In(001)/1L SnS2; ML-r2SCAN+rVV10 with HSE06 band edges (remark: this method failed a lab check); electron barrier: 0.20 eV
Pb(100)/1L MoSSe (Se side down); ML-r2SCAN+rVV10 with HSE06 band edges (remark: this method failed a lab check); electron barrier: 0.64 eV
TaS2/1L WSe2; ML-r2SCAN+rVV10 with HSE06 band edges (remark: this method failed a lab check); electron barrier: 1.94 eV
Cu3Au(111)/1L PdS2; ML-r2SCAN+rVV10 with HSE06 band edges (remark: this method failed a lab check); electron barrier: 0.53 eV
Rh(100)/1L GaTe; ML-r2SCAN+rVV10 with HSE06 band edges (remark: this method failed a lab check); electron barrier: 0.90 eV
monolayer WSi2N4 on Pd(111); ML-r2SCAN+rVV10 with HSE06 band edges (remark: this method failed a lab check); electron barrier: 1.34 eV
Ag(100)/1L GaTe; ML-r2SCAN+rVV10 with HSE06 band edges (remark: this method failed a lab check); electron barrier: 0.45 eV
NbS2/1L MoSSe (Se side down); ML-r2SCAN+rVV10 with HSE06 band edges (remark: this method failed a lab check); electron barrier: 1.84 eV
monolayer Sb2Te3 on Ag(100); ML-r2SCAN+rVV10 with HSE06 band edges (remark: this method failed a lab check); electron barrier: -0.30 eV
Pd(100)/1L h-BN; ML-r2SCAN+rVV10 with HSE06 band edges (remark: this method failed a lab check); electron barrier: 2.88 eV
TaSe2/1L α-In2Se3 (octahedral In down); ML-r2SCAN+rVV10 with HSE06 band edges (remark: this method failed a lab check); electron barrier: 0.25 eV
Sn(100)/1L GeS; ML-r2SCAN+rVV10 with HSE06 band edges (remark: this method failed a lab check); electron barrier: 1.02 eV